Estimates for ideal, clean interfaces

* Pnma GdScO3(100) on F-43m CdTe(110): ML-r²SCAN+rVV10 W_sep 0.5 J m-2